Compound, Functional, Remark, Predicted optical band gap E_g from the Tauc plot [eV]
non-crystalline 39.8Al2O3-29.7B2O3-30.5CaO (mol%), ML-r2SCAN with HSE06's shift, a learned potential made the glass; this method failed a lab check, 6.39
amorphous Si53Al40Ca7 oxide, ML-r2SCAN with HSE06's shift, a learned potential made the glass; this method failed a lab check, 6.51
non-crystalline 31.9Al2O3-21.6Y2O3-19La2O3-27.6SiO2 (mol%), ML-r2SCAN with HSE06's shift, a learned potential made the glass; this method failed a lab check, 6.02
non-crystalline 91Nb2O5-9Ta2O5 (mol%), ML-r2SCAN with HSE06's shift, a learned potential made the glass; this method failed a lab check, 4.15
non-crystalline 54Bi2O3-39Al2O3-7La2O3 (mol%), ML-r2SCAN with HSE06's shift, a learned potential made the glass; this method failed a lab check, 3.47
non-crystalline Nb0.73Mg0.2Ti0.07O1.684N0.321, ML-r2SCAN with HSE06's shift, a learned potential made the glass; this method failed a lab check, 3.60
non-crystalline Ge57Te43, ML-r2SCAN with HSE06's shift, a learned potential made the glass; this method failed a lab check, 0.33
amorphous Si28Sb12Se60, ML-r2SCAN with HSE06's shift, a learned potential made the glass; this method failed a lab check, 1.93
non-crystalline Al0.51Ta0.49O1.706N0.19, ML-r2SCAN with HSE06's shift, a learned potential made the glass; this method failed a lab check, 4.29
non-crystalline Si0.66Al0.23Sr0.11O0.906N0.579, ML-r2SCAN with HSE06's shift, a learned potential made the glass; this method failed a lab check, 5.25
amorphous Zr38Ti34Ba28 oxide, ML-r2SCAN with HSE06's shift, a learned potential made the glass; this method failed a lab check, 4.63
non-crystalline 85.1ZnO-14.9B2O3 (mol%), ML-r2SCAN with HSE06's shift, a learned potential made the glass; this method failed a lab check, 3.07
non-crystalline 53.3SiO2-38SrO-8.7Al2O3 (mol%), ML-r2SCAN with HSE06's shift, a learned potential made the glass; this method failed a lab check, 6.12
non-crystalline Si0.87Ca0.13O1.733N0.091, ML-r2SCAN with HSE06's shift, a learned potential made the glass; this method failed a lab check, 6.56
amorphous Al53Si33Na14 oxynitride with 50% N, ML-r2SCAN with HSE06's shift, a learned potential made the glass; this method failed a lab check, 4.66
non-crystalline 61SiO2-31SrO-8GeO2 (mol%), ML-r2SCAN with HSE06's shift, a learned potential made the glass; this method failed a lab check, 5.85
amorphous Ba40Ti38Sc12Si10 oxide, ML-r2SCAN with HSE06's shift, a learned potential made the glass; this method failed a lab check, 4.75
non-crystalline P0.87Mg0.13O0.609N1.131, ML-r2SCAN with HSE06's shift, a learned potential made the glass; this method failed a lab check, 5.20
non-crystalline 74SnO2-10.5In2O3-15.5GeO2 (mol%), ML-r2SCAN with HSE06's shift, a learned potential made the glass; this method failed a lab check, 2.30
amorphous Si71Cu17B12 oxynitride with 50% N, ML-r2SCAN with HSE06's shift, a learned potential made the glass; this method failed a lab check, 4.19
amorphous Li50Zr35W15 oxide, ML-r2SCAN with HSE06's shift, a learned potential made the glass; this method failed a lab check, 4.36
non-crystalline La0.45Si0.28Zr0.27O0.71N0.71, ML-r2SCAN with HSE06's shift, a learned potential made the glass; this method failed a lab check, 3.35
non-crystalline Zr0.63Lu0.37O0.726N0.726, ML-r2SCAN with HSE06's shift, a learned potential made the glass; this method failed a lab check, 3.05
non-crystalline 40HfO2-34.6ZrO2-17.3SiO2-8.1Bi2O3 (mol%), ML-r2SCAN with HSE06's shift, a learned potential made the glass; this method failed a lab check, 4.52